{"formula": "C2/m Pt3Si (10-1)/I-4 Cu2ZnGeTe4 (001) stack", "xc": "ML-r2SCAN+rVV10", "remark": "this method failed a lab check", "work of interfacial separation [J/m^2]": 1.71}
{"formula": "SrYAgTe3", "sg": "Cmcm", "case": "(011) surface", "xc": "ML-r2SCAN+rVV10", "ionization potential (IP) [eV]": 5.13}
{"formula": "BaMg9Cu2", "sg": "I4_1/amd", "xc": "ML-HSE", "predicted band gap [eV]": 0.00}
{"formula": "Na2CsAl2(AsO4)3", "sg": "I41/acd", "xc": "ML-r²SCAN", "shear modulus G [GPa]": 64}
{"formula": "TiB(110) surface", "sg": "Fm-3m", "xc": "an ML model of the study of adsorption in HSE06 (starting from r2SCAN's structures)", "HSE06 ΔE_ads(O) [eV]": -2.70}
{"formula": "AgZrO(PO4)", "sg": "C2/c", "xc": "ML-r²SCAN", "effective mass of holes [mₑ]": 8.5}
{"formula": "MgHgZn2S4", "sg": "Pc", "xc": "ML-r²SCAN", "r2SCAN high-frequency relative permittivity": 5.43}
{"formula": "BeIn2O4", "sg": "Fd-3m", "xc": "ML-r²SCAN", "static dielectric constant": 11.8}
{"formula": "TiO2 (001) (anatase type) covered by K (110)", "xc": "ML-r2SCAN+rVV10", "remark": "this method failed a lab check", "work of separation (WoS) [J/m^2]": 1.10}
{"formula": "R-3m LaCuO2(01-12) on Fm-3m CaF2(111)", "xc": "ML-r2SCAN+rVV10 with HSE06 band edges", "valence band discontinuity ΔE_v (positive if higher in LaCuO2) [eV]": 4.26}
{"formula": "fluorite-type NiSi2 (111) covered by Ga (010)", "xc": "ML-r2SCAN+rVV10", "remark": "this method failed a lab check", "work of separation (WoS) [J/m^2]": 1.94}
{"formula": "amorphous Sb20Si9Se71", "xc": "ML-r2SCAN+D3", "remark": "a learned potential made the glass", "formation energy [eV/atom]": -0.17}
{"formula": "SrBe(OH)4", "sg": "I4_1/acd", "xc": "ML-r²SCAN", "E_form [eV/atom]": -1.91}
{"formula": "GaAs0.3125P0.6875/In0.3125Ga0.6875As0.5625P0.4375 heterojunction, strained to GaAs (001)", "xc": "ML-HSE06 + spin-orbit coupling", "remark": "this method failed a lab check", "valence band discontinuity ΔE_v (positive if higher in GaAs0.3125P0.6875) [eV]": -0.06}
{"formula": "HfTiO4", "sg": "P-1", "case": "Zn replacing Hf (Zn_Hf)", "xc": "ML-HSE", "remark": "further charges may be stable", "ε(0/-) − E_v [eV]": 0.94}
{"formula": "C17H20N2", "sg": "P2_1", "xc": "ML-r2SCAN+rVV10", "predicted band gap [eV]": 3.48}